crystal  symmetry  functional  remark  result
interface of Cd0.25Mg0.75S0.9375Se0.0625 with Ge, coherently strained to (110)-oriented Si  -  ML-HSE06 with spin–orbit coupling  this method failed a lab check  valence band offset Ev(Cd0.25Mg0.75S0.9375Se0.0625) − Ev(Ge) -2.49 eV
a-Ga0.9Ti0.1O1.13N0.28/GaN heterojunction  -  ML-r2SCAN with hybrid band edges  a learned potential made the glass; this method failed a lab check  electron injection barrier 0.38 eV
amorphous Ti37Sr35Al16Y12 oxide  -  ML-r2SCAN+rVV10  a learned potential made the glass  density (d) 4.13 g/cm^3
Al(111)/HfN(110) (rock salt structure) interface  -  ML-r2SCAN+rVV10  this method failed a lab check  ideal work of separation (W_sep) 2.90 J/m^2
Fe5Ag  P-1  ML-r²SCAN  -  bare plasma frequency ωpl 5.73 eV
IrTa2Si2  No. 12  ML-r²SCAN  -  bare plasma frequency ωpl 2.70 eV
P42/mnm MoO2(001) on Fm-3m BaF2(111)  -  ML-r2SCAN+rVV10 with HSE06 band edges  this method failed a lab check  n-type SBH 2.82 eV
P-43m Cu3TaTe4(110) on F-43m GaSb(110)  -  ML-r2SCAN+rVV10 with HSE06 band edges  -  valence band offset Ev(Cu3TaTe4) − Ev(GaSb) -0.49 eV